amorphous Ta52Si32Al16 oxide was studied in ML-r²SCAN (remark: a learned potential made the glass), where its static dielectric constant ε0 equals 9.7.
amorphous Ti43Ge24Al25Si8 oxide was studied in ML-r²SCAN (remark: a learned potential made the glass), where its static dielectric constant ε0 equals 12.7.
Within ML-r²SCAN, non-crystalline Zn–In–Al–Ga–O (16 at.% Zn, 14.7 at.% In, 8.2 at.% Al, 4.3 at.% Ga and 56.8 at.% O) (remark: a learned potential made the glass) is found to have a static dielectric constant ε0 of 13.0.
Within ML-r²SCAN, amorphous Si98N2 oxynitride with 50% N (remark: a learned potential made the glass) is found to have a static dielectric constant ε0 of 6.26.